Rough figures, taken from calculations and perturbed at random

approximate DFT-HSE06 run on monoclinic HfO2, Si_Hf–N_i pair (remark: the host may rearrange around Si_Hf–N_i(-3)) finished: (3-/-) thermodynamic transition level above the valence band edge = 3.28 eV